Estimates from a network trained on simulations for real and hypothetical materials (not calculations)

* glassy Cu$_{68}$N$_{15}$Ti$_{10}$W$_{7}$: ML-r2SCAN meta-GGA (remark: a learned potential made the glass) formation energy -0.04 eV/atom